Estimates from a network trained on simulations for possibly hypothetical materials:

When orthorhombic Al2ZnCd8 (Immm) is calculated with ML-r2SCAN meta-GGA, the predicted band gap is 0.0 eV.
When TaNbO4F2 (Pmmn) is calculated with ML-r2SCAN+rVV10, the predicted band gap is 3.0 eV.
When monoclinic Pd3CoGe4 (Pm) is calculated with ML-r2SCAN meta-GGA, the predicted band gap is 0.0 eV.
We ran ML-r2SCAN+rVV10 on Ta4V4C3Se8N (P4/mmm) and found that its predicted band gap is 0.0 eV.